Calculated results with some random noise added

With approximate HSE06, we obtain for the vacancy–Be complex (V_B–Be_B) in c-boron nitride (remark: Be_B–v_B can rearrange into a lower defect) a pair binding energy (Fermi level in the middle of the gap, > 0 is attractive) of -0.81 eV.

With approximate HSE06, we obtain for the W–C complex (W_Hf–C_O) in monoclinic hafnium dioxide (remark: C_O–W_Hf can rearrange into a lower defect) a (+2/0) level relative to the valence band maximum of 2.21 eV.

Calculations on the vacancy–Hf complex (V_O–Hf_Al) in alpha-aluminium oxide (R-3c, No. 167) with approximate HSE06 yield a pair binding energy (Hf_Al^{0} + V_O^{0} → (Hf_Al–V_O)^{0}, > 0 is attractive) of 2 eV.

With approximate HSE06, we obtain for Al on La's site next to a vacancy of O in hexagonal La2O3 (P-3m1) a (+2/+1) level's depth below the conduction band minimum of 1.16 eV.

With approximate HSE06, we obtain for the vacancy–F complex (V_In–F_O) in bixbyite indium sesquioxide (Ia-3, No. 206) (remark: the host may rearrange around F_O–v_In(+1)) a pair binding energy (F_O^{+1} + V_In^{0} → (F_O–V_In)^{+1}, > 0 is attractive) of 0.7 eV.

Calculations on Cl interstitial migration in bixbyite yttrium(III) oxide (Ia-3, No. 206) (q=-1) with approximate HSE06 yield a migration barrier for 3D diffusion of 2.36 eV.

Calculations on Al on Ga's site next to interstitial Ga in wurtzite GaN (P63mc) with approximate HSE06 (remark: Al_Ga–Ga_i(+3) has rearranged away from the named sites; the host may rearrange around Al_Ga–Ga_i(+1)) yield a (+3/+1) level relative to the valence band maximum of 2.12 eV.

With approximate HSE06, we obtain for the vacancy–Si complex (V_O–Si_Zn) in wurtzite zinc(II) oxide (P6_3mc, No. 186) (remark: Si_Zn–v_O(+4) may not be converged) a (+4/+2) level relative to the valence band maximum of 1.61 eV.

With approximate HSE06, we obtain for the O–B complex (O_i–B_C) in 4H-silicon carbide (P6_3mc, No. 186) a pair binding energy (B_C^{+1} + O_i^{+1} → (B_C–O_i)^{+2}, > 0 is attractive) of 3.69 eV.

With approximate HSE06, we obtain for the vacancy–Li complex (V_N–Li_Al) in wurtzite aluminum nitride a pair binding energy (Li_Al^{-2} + V_N^{0} → (Li_Al–V_N)^{-2}, > 0 is attractive) of 1.23 eV.

Calculations on La on Hf's site next to La on Zr's site in HfZrO4 (Pc) (an ordered alloy) with approximate HSE06 (remark: the host may rearrange around La_Hf–La_Zr(+2); the host may rearrange around La_Hf–La_Zr(+1)) yield a (+2/+1) level relative to the valence band maximum of 1.09 eV.

Calculations on the O–C complex (O_i–C_i) in silicon-I with approximate HSE06 yield a pair binding energy (neutral pair from neutral constituents, > 0 is attractive) of 1.04 eV.